Calculated results with some random noise added

Within approximate HSE06, a Ga_Al substitution beside Ca substituting for Al in wurtzite AlN (P63mc) is found to have a binding energy (positive if they attract) (Ca_Al(-1) + Ga_Al(0) → Ca_Al–Ga_Al(-1)) of -0.09 eV. Within approximate HSE06, the Al_C-P_C pair in diamond is found to have a binding energy (positive if they attract) (Al_C(-1) + P_C(0) + e⁻ → Al_C–P_C(-2)) of -0.7 eV. Al on Hf's site next to Sr on Hf's site in HfO2 (Pca21) was studied in approximate HSE06 (remark: the host may rearrange around Al_Hf–Sr_Hf(+3); the host may rearrange around Al_Hf(+1); the host may rearrange around Sr_Hf(+2)), where its binding energy (positive if they attract) (Al_Hf(+1) + Sr_Hf(+2) → Al_Hf–Sr_Hf(+3)) equals 0.62 eV. Within approximate HSE06, the P vacancy with a single Si atom replacing Ga as its nearest neighbour in zinc-blende GaP (remark: Si_Ga–v_P can rearrange into a lower defect; v_P can rearrange into a lower defect) is found to have a binding energy associated with Si_Ga(+1) + v_P(-2) → Si_Ga–v_P(-1) of 0.95 eV. Within approximate HSE06, a V_O vacancy beside a F atom occupying an O site in orthorhombic Si2N2O is found to have an association energy for F_O(+1) + v_O(+2) → F_O–v_O(+3) of -0.69 eV. Within approximate HSE06, a complex of a Zn_Si substitution and a Cu interstitial in silicon is found to have a binding energy (positive if they attract) (Fermi level at mid-gap) of 1.38 eV. F occupying one O site in the first coordination shell of W occupying one In site in InGaZnO4 (P2/m) (an ordered alloy) was studied in approximate HSE06, where its fixed-charge binding energy for F_O(+1) + W_In(+1) → F_O–W_In(+2) equals -0.74 eV. B on Ga's site next to Cu on Ga's site in zinc-blende GaAs was studied in approximate HSE06, where its binding energy in the neutral charge state equals -0.27 eV. Within approximate HSE06, substitutional Mo on the In site immediately neighbouring C on the O sublattice in bixbyite In2O3 (remark: the host may rearrange around C_O–Mo_In(+8); C_O–Mo_In(+8) may not be converged; C_O(+5) may not be converged; a level of C_O–Mo_In may be missing) is found to have a binding energy associated with C_O(+5) + Mo_In(+3) → C_O–Mo_In(+8) of -4.11 eV. Within approximate HSE06, the H_i defect as a nearest neighbour of one N atom in place of a host B atom in bulk hexagonal BN (remark: the host may rearrange around N_B(-1)) is found to have an association energy for N_B(-1) + H_i(-1) → N_B–H_i(-2) of 1.76 eV. Within approximate HSE06, substitutional boron on the silicon sublattice paired with antimony in place of one silicon atom in SiGe, ordered as zinc blende (the real alloy is random) (remark: B_Si(-1) can rearrange into a lower defect) is found to have a binding energy (positive if they attract) (B_Si(-1) + Sb_Si(+1) → B_Si–Sb_Si(0)) of 0.47 eV. Within approximate HSE06, the 1NN complex of one O atom in place of a host N atom with a single Mg atom replacing Ga in wurtzite GaN is found to have a binding energy for all-neutral constituents of 3.99 eV. An extra F atom between lattice sites with a single C atom replacing Si as its nearest neighbour in 4H-SiC (P63mc) was studied in approximate HSE06 (remark: the host may rearrange around C_Si–F_i(+1); C_Si–F_i can rearrange into a lower defect), where its stabilization energy of the pair in C_Si(0) + F_i(+1) → C_Si–F_i(+1) equals 0.92 eV. Within approximate HSE06, a nearest-neighbor pair of In on the Zn site and Cl on the Se site in zinc-blende ZnSe is found to have a defect-pair binding energy for Cl_Se(+1) + In_Zn(+1) → Cl_Se–In_Zn(+2) of -0.9 eV. Within approximate HSE06, the La-on-Hf substitution with a vacancy on the O sublattice as its nearest neighbour in HfZrO4 (Pc) (an ordered alloy) is found to have a binding energy in the neutral charge state of 4.24 eV. Within approximate HSE06, an O vacancy beside Ga replacing a Mg atom in rock-salt MgO is found to have an energy released by the reaction Ga_Mg(+1) + v_O(+2) → Ga_Mg–v_O(+3) of -0.69 eV. A complex of the Be vacancy and B substituting for Be at nearest-neighbour separation in wurtzite BeO (P63mc) was studied in approximate HSE06, where its binding energy (positive if they attract) (B_Be(-1) + v_Be(-2) → B_Be–v_Be(-3)) equals -0.16 eV. Substitutional In on the Ge site as a nearest neighbour of N occupying one Ge site in germanium was studied in approximate HSE06, where its neutral binding energy equals 1.64 eV. Within approximate HSE06, a Cl atom occupying an O site paired with Zr replacing an Al atom in α-Al2O3 is found to have a stabilization energy of the pair in Cl_O(+1) + Zr_Al(0) → Cl_O–Zr_Al(+1) of 0.63 eV. Within approximate HSE06, a single O interstitial paired with one Mg atom in place of a host Si atom at nearest-neighbour distance in beta-Si3N4 (remark: Mg_Si–O_i can rearrange into a lower defect) is found to have a reaction energy gain for Mg_Si(-1) + O_i(0) → Mg_Si–O_i(-1) of 1.16 eV. C on the O sublattice with the Nb_Zr substitutional defect as its nearest neighbour in monoclinic ZrO2 was studied in approximate HSE06 (remark: C_O–Nb_Zr(+7) may not be converged; C_O(+6) may not be converged), where its binding energy (Fermi level at the host's own trapped hole's level) equals -0.67 eV. Within approximate HSE06, the nearest-neighbour configuration of the N-on-O substitution and substitutional Mg on the Ga site in β-Ga2O3 (remark: Mg_Ga–N_O(+1) is lower with its parts further apart; Mg_Ga–N_O(+1) has rearranged away from the named sites; the host may rearrange around Mg_Ga–N_O(+1)) is found to have a binding energy associated with Mg_Ga(-1) + N_O(+2) → Mg_Ga–N_O(+1) of 0.9 eV. N on S's site next to Nb on W's site in 2H-WS2 was studied in approximate HSE06, where its pair binding energy at total charge -1 equals -0.24 eV. Within approximate HSE06, aluminum in place of one silicon atom next to substitutional nitrogen on the oxygen sublattice in zircon-type ZrSiO4 (remark: Al_Si–N_O(+6) has rearranged away from the named sites; Al_Si–N_O(+6) may not be converged; N_O(+5) can rearrange into a lower defect; N_O(+5) may not be converged; the host may rearrange around N_O(+5)) is found to have an energy gain upon Al_Si(+1) + N_O(+5) → Al_Si–N_O(+6) of 6.06 eV.